According to ML-HSE06 + SOC, AlAs0.1875P0.8125/Al0.125Ga0.875As on InP(001) (remark: this method failed a lab check) has a conduction-band offset (Al0.125Ga0.875As minus AlAs0.1875P0.8125) of 0.0 eV.

According to ML-r2SCAN, the (21-30) surface of GaHf4N3 in P63/mmc has a WF of 3.0 eV.